These calculated values have been blurred a little, so none is exact

When C_int carrying total charge 0 in GaAs [F-43m] (zinc-blende, unpaired electrons: 2) is calculated with approximate HSE06 (remark: The search reached its limit of time before it had tried every likely hop, so a lower path is likelier than usual; If the spin changes on the way, to 0 unpaired electrons, the barrier in r2SCAN could be as low as 0.86 eV; If the spin changes on the way, to 0 unpaired electrons, the barrier in HSE06 could be as low as 0.87 eV), the long-range migration barrier (in all three dimensions) is 1.28 eV.
We ran approximate r2SCAN on interstitially diffusing Li [+1] in Al2O3 (corundum) and found that its activation energy for migration (within the (0 0 1) plane) is 2.34 eV.
We ran approximate r2SCAN on diffusing Hf interstitials [+4] in GaP (zinc-blende) and found that its migration enthalpy (in all three dimensions) is 2.3 eV.
When the +1 state of Cu atom at an interstitial site in BN (hexagonal) is calculated with approximate HSE06 (remark: The lowest form's or the saddle's largest moves, in the smaller cell and then in HSE06, add up to over 0.8 Å, so HSE06's value is less sure), the rate-limiting migration barrier (within the (0 0 1) plane) is 0.29 eV.